Calculated results with some random noise added

## InGaZnO4 [P2/m], Zn substituting for Ga paired with a vacancy on the In sublattice at nearest-neighbour distance, an ordered alloy
approximate HSE06 results
remark: the host may rearrange around Zn_Ga–v_In(-1); Zn_Ga–v_In can rearrange into a lower defect
ε(-1/-3) − E_V: 1.49 eV

## bixbyite Sc2O3, Al atom occupying a Sc site next to Mg on the Sc site
approximate HSE06 results
remark: the host may rearrange around Al_Sc–Mg_Sc(+1)
+1/0 level, VBM-referenced: 0.27 eV

## monoclinic HfO2 [P21/c], Mg on Hf's site next to a vacancy of O
approximate HSE06 results
energy of the 0/-1 transition above the valence band top: 4.07 eV

## rhombohedral LaAlO3, complex of Si at an Al site and a V_La vacancy
approximate HSE06 results
remark: the host may rearrange around Si_Al–v_La(+2); a lower state of Si_Al–v_La(+2) may be missing; the host may rearrange around Si_Al–v_La(+1)
(+2/+1) level measured from the valence band maximum: 0.28 eV

## diamond cubic Si [Fd-3m], platinum atom occupying a silicon site
approximate HSE06 results
ε(+1/0) − E_V: 0.65 eV

## monoclinic ZrO2 [P21/c], Cl on O's site next to N on O's site
approximate HSE06 results
remark: the host may rearrange around Cl_O–N_O(+2)
transition level above valence band (+3/+2): 1.49 eV

## wurtzite AlN [P63mc], single Hf atom replacing Al and substitutional Hf on the Al site on neighbouring sites
approximate HSE06 results
+1/0 level, VBM-referenced: 4.15 eV

## bulk 2H-MoS2, vacancy left by a missing Mo atom paired with a vacancy on the Mo sublattice at nearest-neighbour distance
approximate HSE06 results
remark: v_Mo–v_Mo(-1) can rearrange into a lower defect; v_Mo–v_Mo can rearrange into a lower defect; the host may rearrange around v_Mo–v_Mo(-1)
location of ε(-1/-2) above the valence band edge: 0.25 eV

## β-Si3N4, Ti in place of one Si atom beside substitutional Si on the N sublattice
approximate HSE06 results
(+2/+1) level measured from the valence band maximum: 2.02 eV

## α-Al2O3, Hf_Al substitution beside F in place of one O atom
approximate HSE06 results
(+2/+1) level measured from the valence band maximum: 6.21 eV

## bixbyite Y2O3, Al substituting for Y immediately neighbouring N occupying one O site
approximate HSE06 results
energy of the +3/+2 transition above the valence band top: 1.69 eV

## wurtzite GaN [P63mc], As at a N site next to a Li_Ga substitution
approximate HSE06 results
remark: As_N–Li_Ga(+2) can rearrange into a lower defect; As_N–Li_Ga(+2) has rearranged away from the named sites; As_N–Li_Ga can rearrange into a lower defect
location of ε(+2/+1) above the valence band edge: 0.75 eV